Estimated by a model fitted to DFT

Within surrogate HSE06, the P_Mo-Te_S complex in 2H-MoS2 in P63/mmc (remark: shallow levels aren't counted) is found to have a transition level above valence band (0/-1) of 0.29 eV.
The Al_Hf-N_i pair in ferroelectric orthorhombic HfO2 was studied in estimated HSE06, where its binding energy (positive if they attract) (between neutral defects) equals 2.56 eV.
Within ML-estimated HSE06, C in place of one O atom next to Mg replacing an Y atom in bixbyite Y2O3 is found to have a reaction energy gain for C_O(+1) + Mg_Y(-1) → C_O–Mg_Y(0) of 1.18 eV.
A complex of substitutional C on the O sublattice and a Cl_i interstitial in wurtzite ZnO was studied in ML-predicted HSE06, where its defect-pair binding energy for C_O(0) + Cl_i(+1) → C_O–Cl_i(+1) equals 0.95 eV.
A complex of N substituting for O and an O interstitial in monoclinic ZrO2 was studied in ML-predicted HSE06, where its binding energy of the -1 complex equals 0.54 eV.
Within estimated HSE06, a F vacancy beside N substituting for F in fluorite CaF2 is found to have a binding energy (positive if they attract) (N_F(+2) + v_F(+1) → N_F–v_F(+3)) of -0.6 eV.
Within ML-estimated HSE06, C on the Ge site paired with Te on the Ge site in diamond-cubic Ge (remark: shallow levels aren't counted) is found to have a location of ε(+2/+1) above the valence band edge of 0.37 eV.
A complex of B substituting for Zn and the Cu_i defect at nearest-neighbour separation in cubic ZnS was studied in ML-predicted HSE06, where its binding energy, neutral complex from neutral partners equals 2.04 eV.
Within surrogate HSE06, the nearest-neighbour configuration of the N_i defect and substitutional S on the O site in MgO in Fm-3m is found to have a binding energy evaluated at the valence band's top of 0.32 eV.
Li on the Cd sublattice in the first coordination shell of Be on the Cd sublattice in zinc-blende CdTe in F-43m was studied in ML-predicted HSE06, where its binding energy (positive if they attract) (Be_Cd(0) + Li_Cd(-1) → Be_Cd–Li_Cd(-1)) equals 0.02 eV.
Within ML-estimated HSE06, Be on Si's site next to interstitial N in SiGe, ordered as zinc blende (the real alloy is random) is found to have a binding energy, neutral complex from neutral partners of 1.41 eV.
Within estimated HSE06, Al on the Ge site paired with Si substituting for Ge in rutile GeO2 is found to have a charge-neutral pair binding energy of 0.14 eV.